Estimates for ideal, clean interfaces

Task: estimate the surrogate r2SCAN+rVV10 result for a Hf3Ge2(100)/OsAl2(001) junction (remark: this method failed a lab check: work of separation).
Answer: W_sep 3.15 J/m2

Q: What does surrogate r2SCAN+rVV10 give for a NdTe(100)/KBr(100) junction (remark: this method failed a lab check: work of separation)?
A: The W_sep is 0.55 J/m2.

Task: estimate the surrogate r2SCAN+rVV10 result for Ibam Ba2ZnAs2(010) on F-43m BAs(110).
Answer: W_sep 0.62 J/m2

Task: estimate the surrogate r2SCAN+rVV10 result for a LaTe(100)/NiSi2(111) junction.
Answer: W_sep 1.81 J/m2

Q: What does surrogate r2SCAN+rVV10 give for a Hf(10-11)/Sb2AsS2(20-1) junction (remark: this method failed a lab check: work of separation)?
A: The W_sep is 2.89 J/m2.

Q: What does surrogate r2SCAN+rVV10 give for a Ba2NF(10-14)/Sr2ZnN2(001) junction?
A: The W_sep is 1.15 J/m2.

Q: What does surrogate r2SCAN+rVV10 give for a CaMg2As2(10-11)/Cu2CdSiSe4(010) junction?
A: The W_sep is 0.51 J/m2.

Q: What does surrogate r2SCAN+rVV10 give for R3m MoS2(0001) on P63mc GaN(0001)A?
A: The W_sep is 0.67 J/m2.